# Properties predicted by machine learning for materials that may not exist (not calculations)

formula  space group  functional  result
K2NiSnSe4  I4/mcm  ML-HSE  electronic contribution to the dielectric constant 5.32
cubic ZnZrF<sub>6</sub>  -  ML-HSE  electronic contribution to the dielectric constant 2.02
SbReO6  P21/m  ML-r²SCAN  electronic part of the relative permittivity at the r²SCAN level 4.77
KDyS<sub>2</sub>  Pmn2<sub>1</sub>, orthorhombic  ML-HSE  electronic contribution to the dielectric constant 4.45
BaSrYNbO<sub>6</sub>  P-1, triclinic  ML-r²SCAN  electronic contribution to the dielectric constant 4.36
LaAu<sub>3</sub>Sc<sub>4</sub>O<sub>12</sub>  Im-3, cubic  ML-r²SCAN  electronic contribution to the dielectric constant 5.72
SrNiF5  P212121  ML-HSE  electronic contribution to the dielectric constant 2.59
Rb<sub>3</sub>AuSe<sub>2</sub>  R-3c, rhombohedral  ML-r2SCAN and r2SCAN+rVV10  electronic contribution to the dielectric constant 3.48
TlVO<sub>3</sub>  P-1, triclinic  ML-r2SCANh  electronic contribution to the dielectric constant 4.31
Al4GaN5  P21  ML-r²SCAN  electronic part of the relative permittivity at the r²SCAN level 4.43
Na5Y4Ge4O16F  I-4  ML-HSE  electronic contribution to the dielectric constant 3.00
Sr<sub>3</sub>TeSe<sub>2</sub>  P-3m1, trigonal  ML-HSE  electronic contribution to the dielectric constant 4.90
Rb2BeSiO4  P63mc  ML-r²SCAN  electronic contribution to the dielectric constant 2.74
KAgZrF<sub>6</sub>  P312, trigonal  ML-r²SCAN  electronic contribution to the dielectric constant 2.08
WTa<sub>2</sub>O<sub>6</sub>  P4<sub>2</sub>/mnm, tetragonal  ML-PBEsol+U  electronic contribution to the dielectric constant 9.3
RbLiCrO4  P31c  ML-HSE  electronic contribution to the dielectric constant 2.61
YPO<sub>4</sub>  P-62m, hexagonal  ML-r²SCAN  electronic part of the relative permittivity at the r²SCAN level 3.04
MgZnSb<sub>4</sub>  I-4, tetragonal  ML-r2SCAN and r2SCAN+rVV10  electronic contribution to the dielectric constant 13.0
Sb<sub>2</sub>O<sub>2</sub>Se  C2/c, monoclinic  ML-r2SCAN and r2SCAN+rVV10  electronic contribution to the dielectric constant 7.71
PbZrO<sub>3</sub>  P2/c, monoclinic  ML-HSE06, on the structure from r2SCAN0  ion-clamped dielectric constant from the HSE06 hybrid functional 4.77
FeSc2VO6  P1  ML-r2SCAN+U and HSE06  electronic contribution to the dielectric constant 4.87
Cs2NiP2  Cmcm  ML-r2SCAN and r2SCAN+rVV10  electronic contribution to the dielectric constant 6.84
Mn<sub>2</sub>FeO<sub>3</sub>  I-4m2, tetragonal  ML-r2SCAN+U  electronic contribution to the dielectric constant 5.09
AlB<sub>3</sub>C<sub>3</sub>  Pnma, orthorhombic  ML-HSE  electronic contribution to the dielectric constant 6.86
SrP<sub>3</sub>O<sub>7</sub>  Pmmn, orthorhombic  ML-PBEsol+U  electronic contribution to the dielectric constant 2.83
LiAcS2  R-3m  ML-r²SCAN  electronic part of the relative permittivity at the r²SCAN level 5.00
LiAgO  I4/mmm, tetragonal  ML-HSE  electronic contribution to the dielectric constant 4.50
YMn2InTe2S2  C2/c  ML-r²SCAN  electronic part of the relative permittivity at the r²SCAN level 8.4
Y<sub>4</sub>Te<sub>2</sub>Se<sub>3</sub>O  Immm, orthorhombic  ML-r2SCAN and r2SCAN+rVV10  electronic contribution to the dielectric constant 7.14
Ca<sub>4</sub>OI<sub>6</sub>  P4<sub>2</sub>/nmc, tetragonal  ML-r²SCAN  electronic part of the relative permittivity at the r²SCAN level 3.96
Ca2Hg2TeS3  C2  ML-HSEsol  electronic contribution to the dielectric constant 5.31
GeH<sub>6</sub>C<sub>7</sub>SN<sub>9</sub>  R32, rhombohedral  ML-HSE  electronic contribution to the dielectric constant 2.79